Formula & Symmetry & System & Theory & Remark & Result \\
\hline
DyScAl$_2$IrO$_7$ & P3m1 & - & ML-r2SCAN meta-GGA & - & effective mass of electrons 3.5 mₑ \\
Li$_3$CaEu$_2$BiSb$_2$ & Amm2 & - & ML-r2SCAN+rVV10 & - & effective mass (holes) 3.7 mₑ \\
Y$_2$SrZn & Fm$\bar{3}$m & (211) surface & ML-r2SCAN meta-GGA & - & E$_{vac}$ − E$_F$ 2.81 eV \\
junction between β-AlIn$_{0.25}$Ga$_{0.75}$O$_3$ and β-Ga$_2$O$_3$, pseudomorphic on β-Al$_{0.25}$In$_{0.25}$Ga$_{1.5}$O$_3$($\bar{2}$01) & - & - & an ML model of a dielectric-dependent hybrid+SOC & this method failed a lab check & CBO (β-Ga$_2$O$_3$ − β-AlIn$_{0.25}$Ga$_{0.75}$O$_3$) -0.65 eV \\
Li$_4$YLu$_3$O$_8$ & P6$_3$cm & - & ML-HSE06 hybrid DFT & - & estimated band gap 5.47 eV \\
crystalline Ir$_3$Ru on a-Al$_2$O$_3$ & - & - & ML-r2SCAN meta-GGA & a learned potential made the glass; this method failed a lab check & effective metal work function 5.26 eV \\
W3Ir on amorphous Al2O3 with 2 O/nm² between them & - & - & ML-r2SCAN meta-GGA & a learned potential made the glass & W$_{sep}$ (unrelaxed) 2.34 J/m^2 \\
Li$_{12}$CdGe$_2$I$_6$Br$_{12}$ & P2$_1$ & - & ML-r2SCAN and r2SCAN+rVV10 & - & high-frequency dielectric constant 3.57 \\